Neural-network predictions for real and hypothetical materials (not simulated directly)

According to ML-r2SCAN, cuprorivaite (calcium copper silicate) has a vib. free energy (100 K) of 91.8 meV per atom.
At the ML-r2SCAN+U level, triclinic neodymium orthoferrite (P-1) shows a vib. free energy (100 K) of 57.3 meV per atom.
According to ML-r2SCAN, triclinic C₁₂H₁₈N₄O (P-1) has a vib. free energy (100 K) of 207.0 meV per atom.
At the ML-r2SCAN level, rhombohedral GaHgAsS (R3m) shows a vib. free energy (100 K) of 23.2 meV per atom.
According to ML-r2SCAN, orthorhombic Hf₃GeC (Cmcm) has a vib. free energy (100 K) of 38.4 meV per atom.
According to ML-r2SCAN+rVV10, monoclinic FeNaSe₂ (C2/c) has a vib. free energy (100 K) of 21.3 meV per atom.
According to ML-r2SCAN, orthorhombic Li₅NF₂ (Immm) has a vib. free energy (100 K) of 70.1 meV per atom.
At the ML-r2SCAN level, orthorhombic ZnCa₇O₈ (Immm) shows a vib. free energy (100 K) of 51.8 meV per atom.
At the ML-r2SCAN+rVV10 level, TiMoSe4 (P63/mcm) shows a vib. free energy (100 K) of 31.2 meV per atom.
According to ML-r2SCAN+U, Rb2MoO4 (Fd-3m) has a vib. free energy (100 K) of 48.0 meV per atom.
At the ML-r2SCAN level, orthorhombic TaAlCa₄O₈ (Cmmm) shows a vib. free energy (100 K) of 62.5 meV per atom.
According to ML-r2SCAN, tetragonal Al₂AsP (P-4m2) has a vib. free energy (100 K) of 49.2 meV per atom.
At the ML-r2SCAN level, monoclinic cesium nitrite (Cm) shows a vib. free energy (100 K) of 57.8 meV per atom.
At the ML-r2SCAN+U level, orthorhombic Ni₄HgO₅ (Immm) shows a vib. free energy (100 K) of 51.5 meV per atom.
According to ML-r2SCAN, tetragonal Pb₆Cu₃Nd₄Se₃O₂₄ (I4/m) has a vib. free energy (100 K) of 52.7 meV per atom.
According to ML-r2SCAN, rhombohedral Sc₉Lu₃Dy₃SbO₂₅ (R-3m) has a vib. free energy (100 K) of 63.1 meV per atom.